crystal  functional  remark  adhesion energy Wad (capped at twice the metal's surface energy) [J m⁻²]
TaN(110) (rock salt type)–Pb(111) interface  ML-r2SCAN+rVV10  this method failed a lab check  0.9
Ti(0001) on MgCO3(10−14) (calcite structure)  ML-r2SCAN+rVV10  this method failed a lab check  1.2
scheelite-type LiYF4(112)–K(110) interface  ML-r2SCAN+rVV10  this method failed a lab check  0.23
Ta-terminated TaN(10−12) (tungsten carbide type)–CuPd(110) interface  ML-r2SCAN+rVV10  this method failed a lab check  4.0